Machine-learning estimates, not calculations

hexagonal La2O3, Mo on the La site paired with a La interstitial
functional: surrogate HSE06
remark: shallow levels aren't counted
ε(0/-1) measured down from the conduction band edge: 0.76 eV

wurtzite AlN, nearest-neighbor pair of interstitial Co and Hf at an Al site
functional: ML-HSE06
binding energy of the pair in charge state +1: 0.62 eV

2H-MoS2, nearest-neighbour configuration of Br occupying one S site and a single C atom replacing Mo
functional: ML-HSE06
remark: shallow levels aren't counted
0/-1 ionization level above the VBM: 0.53 eV

wurtzite ZnO, Fe on Zn's site next to a vacancy of O
functional: ML-HSE06
remark: shallow levels aren't counted
+3/+2 level, VBM-referenced: 0.45 eV

diamond cubic Si (Fd-3m), Ag on the Si sublattice immediately neighbouring substitutional Ag on the Si site
functional: surrogate HSE06
remark: shallow levels aren't counted
transition level below conduction band (+1/0): 1.06 eV

cuprite Cu2O, Ti interstitial [+2]
functional: estimated HSE06
energy barrier for diffusion (excluding formation): 0.9 eV

zinc-blende GaAs, Zn on Ga's site next to interstitial Ga
functional: surrogate HSE06
binding energy for all-neutral constituents: 1.93 eV

rock-salt MgO, substitutional Sr on the Mg site immediately neighbouring Li at an interstitial site
functional: ML-estimated HSE06
remark: shallow levels aren't counted
transition level above valence band (+1/-1): 6.51 eV

Al2O3, 0 state of the interstitial Mo atom, θ-phase
functional: ML-predicted r2SCAN
migration barrier: 0.56 eV

zircon-type HfO₄Si, Y on the Hf site complexed with vanadium in an interstitial position
functional: surrogate HSE
remark: shallow levels aren't counted
(2−/3−) level's depth below the conduction band minimum: 0.09 eV

rhombohedral LaAlO3 (R-3c), 1NN complex of a single Al vacancy with Fe substituting for La
functional: ML-estimated HSE06
remark: shallow levels aren't counted
ε(0/-1) above the valence band maximum: 1.15 eV

diamond-cubic Ge, Sb_Ge-Cl_i complex
functional: estimated HSE06
binding energy of the +2 complex: -0.3 eV